ML-r2SCAN+rVV10 with HSE06 band edges gives Sb vacancy in FrMgSb [Pnma] (in the growth that favours it most) (remark: further charges may be stable) a defect formation enthalpy with the Fermi energy at midgap of 1.1 eV.

ML-r2SCAN meta-GGA gives Sr5CuHgS3O4 [C2] (remark: without LO-TO splitting) a highest phonon wavenumber at q = 0 (without LO–TO splitting) of 503 1/cm.

ML-r2SCAN meta-GGA gives a film of Pd3W on Al2O3 (remark: a learned potential made the glass; this method failed a lab check) an effective work function of 4.7 eV.

ML-r2SCAN meta-GGA predicts that LaZn3InNi [Cmmm] has a ħω_p of 4.3 eV.

ML-r2SCAN+rVV10 predicts that the (10-10) surface of Sn3Ge19Si4 [R3] has an IP of 4.8 eV.

ML-r2SCAN+rVV10 gives AgI(110) covered by Na2O(110) (remark: this method failed a lab check) a work per unit area to separate the interface into two free surfaces of 0.7 J m-2.

ML-RPBE gives the (21-31) face of Ti6NiAl2 [P-62m] an OH adsorption energy (RPBE) of -2.2 eV.

ML-r2SCAN meta-GGA predicts that FrCsAu2S4O16 [P-1] has a high-frequency dielectric constant of 2.8.

ML-r2SCAN meta-GGA gives La3Ag2In2 [C2/m] a ħω_p of 2.7 eV.

ML-r2SCAN+U and HSE06 gives CeP5O14 [Pmna] a static εr of 5.8.

ML-r2SCAN meta-GGA predicts that GaAlGeO5 [Pnnm] has a K0 of 155 GPa.

ML-r2SCAN with HSE06 band edges gives a Cr_Cu center in Cu2HfTe3 [C2/m] (remark: further charges may be stable) an ε(1+/0) − Ev of 0.1 eV.

ML-r2SCAN meta-GGA gives a dilute P solute in Ta [Im-3m] an enthalpy of dissolution of the solute from its elemental form of -0.7 eV.

ML-r2SCAN meta-GGA predicts that Y4CoRh3 [Pmmm] has a formation energy from the elements of -0.7 eV atom⁻¹.

an ML model of the study of a defect (r2SCAN+rVV10, against HSE06's band edges) predicts that a Br_i center in InSbS3 [R3m] (remark: further charges may be stable) has a ΔHf of the defect at EF = E_VBM + Eg/2 in its most favorable growth limit of 2.0 eV.

ML-r2SCAN meta-GGA predicts that the (010) face of Y3P [Cmcm] has a WF of 3.3 eV.

ML-r2SCAN meta-GGA gives Ba2CaTa12B12 [Cm] a ħω_p of 2.7 eV.

ML-r2SCAN+rVV10 gives Rb2CdSiTe4 [I-42m] an effective mass of holes of 0.9 mₑ.

ML-r2SCAN meta-GGA predicts that the (10-11) face of Sr3Li2MgSn2O9 [R3] has a surface energy σ of 1.1 J m-2.

ML-HSE06 hybrid DFT gives a Mg_S center in CeNpS3 [Pnma] (remark: further charges may be stable) an acceptor ionization energy (0/1-) of 1.2 eV.

ML-r2SCAN+rVV10 predicts that the (1-11) face of B2Hg2W3O12(SO4) [P1] has a surface energy σ of 0.5 J m-2.

ML-r2SCAN meta-GGA predicts that Fe0.67Co0.22B0.11 metallic glass (remark: a learned potential made the glass; the modulus is about 15% above a fully relaxed glass's) has a modulus of elasticity in tension of 161 GPa.

ML-r2SCAN meta-GGA predicts that HfAs2O7 [P63/m] has a CBM effective mass of 0.6 mₑ.

ML-r2SCAN+rVV10 predicts that a-Ge0.4Se0.51S0.09 (remark: a learned potential made the glass) has a density (d) of 4.3 g cm⁻³.

ML-r2SCAN+rVV10 predicts that RbMgBr3 [P63/mmc] (temperature: 300 K) has an isotopically pure lattice thermal conductivity of 0.8 W/(m·K).

ML-r2SCAN+rVV10 with HSE06 band edges gives monolayer SnO on ZrC(100) (remark: this method failed a lab check) an electron Schottky barrier of 1.8 eV.

ML-r2SCAN meta-GGA predicts that RaCaV2O7 [Pnma] (temperature: 300 K) has an isotopically pure lattice thermal conductivity of 0.9 W/(m·K).

ML-r2SCAN+D3 gives a-Ge0.35Si0.21S0.44 (remark: a learned potential made the glass) an estimated bandgap without tail states of 1.7 eV.

ML-GGA-PBEsol predicts that the (0001) surface of Sr2LaRh [R3m] has a WF of 2.7 eV.

ML-r2SCAN+rVV10 predicts that HoRh(111) covered by ZrPtGe(100) (remark: this method failed a lab check) has a work per unit area to separate the interface into two free surfaces of 4.0 J m-2.

ML-r2SCAN meta-GGA gives Sr7BeAl2Mo7S28O4 [Cmcm] a K0 of 40 GPa.

ML-r2SCAN meta-GGA predicts that the Ac–S antisite pair in CsAcS2 [P63/mmc] (charge: 0) has a formation energy of a close antisite pair of 8.3 eV.